ML estimates (not calculations)

According to ML-r2SCAN meta-GGA, Zr3Ag5 (space group P4/mmm) has a colour CIELAB (L*) of 84.9.
At the ML-r2SCAN meta-GGA level, Co2MoGa8 (space group Fm-3m) shows a colour CIELAB (L*) of 73.1.
According to ML-r2SCAN meta-GGA, Sc6GaZn2 (space group P-62m) has a colour CIELAB (L*) of 75.0.
According to ML-r2SCAN meta-GGA, Pd12Au6Sb (space group R-3) has a colour CIELAB (L*) of 82.0.
According to ML-r2SCAN meta-GGA, tetragonal RhNb₂Zr₂ (space group No. 139) has a colour CIELAB (L*) of 82.0.
According to ML-r2SCAN meta-GGA, tetragonal Ga₄AuNi₃La₂ (space group No. 115) has a colour CIELAB (L*) of 79.2.
According to ML-r2SCAN meta-GGA, tetragonal Zn₂AuPd₂ (space group No. 127) has a colour CIELAB (L*) of 80.1.
At the ML-r2SCAN meta-GGA level, rhombohedral Pd₇Ag₂In₂La₉ (space group No. 166) shows a colour CIELAB (L*) of 76.2.
At the ML-r2SCAN meta-GGA level, ZnNi2CuN (space group P4/mmm) shows a colour CIELAB (L*) of 71.2.
According to ML-r2SCAN meta-GGA, tetragonal Pd₄Li₅Y (space group No. 123) has a colour CIELAB (L*) of 82.5.
At the ML-r2SCAN meta-GGA level, rhombohedral BiLa₃Y₄ (space group No. 166) shows a colour CIELAB (L*) of 79.7.
According to ML-r2SCAN meta-GGA, IrFeGe2 (space group Pmc21) has a colour CIELAB (L*) of 75.4.
According to ML-r2SCAN meta-GGA, monoclinic Ti₅N₆ (space group No. 12) has a colour CIELAB (L*) of 60.6.
At the ML-r2SCAN+rVV10 level, orthorhombic GaV₄YAs₂Se₉ (space group No. 63) shows a colour CIELAB (L*) of 69.0.
At the ML-r2SCAN meta-GGA level, MgCuSi2P4 (space group I-4) shows a colour CIELAB (L*) of 57.9.
At the ML-r2SCAN meta-GGA level, Ca20Cr5Ga16Sn24 (space group Pmm2) shows a colour CIELAB (L*) of 77.7.
At the ML-r2SCAN meta-GGA level, monoclinic Al₂Au₂Zr (space group No. 12) shows a colour CIELAB (L*) of 77.4.
At the ML-r2SCAN meta-GGA level, monoclinic W₄Mg₃Sc₂ (space group No. 12) shows a colour CIELAB (L*) of 78.2.
At the ML-r2SCAN meta-GGA level, orthorhombic PtHf₄Si₅ (space group No. 59) shows a colour CIELAB (L*) of 76.9.
At the ML-r2SCAN meta-GGA level, monoclinic Pd₂Zn₅TiCa (space group No. 4) shows a colour CIELAB (L*) of 81.8.
According to ML-r2SCAN meta-GGA, Ta4RuMn (space group P4/mmm) has a colour CIELAB (L*) of 80.3.
According to ML-r2SCAN meta-GGA, ScLa2AgN (space group P4/mmm) has a colour CIELAB (L*) of 75.0.
According to ML-r2SCAN meta-GGA, La2Ir4GaTe3 (space group P-4m2) has a colour CIELAB (L*) of 73.3.
According to ML-r2SCAN meta-GGA, monoclinic AlZn₁₁Hf (space group No. 12) has a colour CIELAB (L*) of 83.9.